Surrogate-model predictions

film of Ti₂AlN (101̄0) on Ru (0001) | ML-predicted r2SCAN+rVV10 | ideal work of separation (W_sep): 2.93 J/m^2